# Estimates from a network trained on simulations for known or invented materials (not calculations)

ML-r²SCAN + spin-orbit coupling gives ZnCu2SiTe2Se2 (#42) a spin-splitting coefficient α_VB of 0.3834 eV Å.

ML-r2SCAN gives Ga6Pt2Mg (#136) a smallest intraband plasma frequency of 4.18 eV.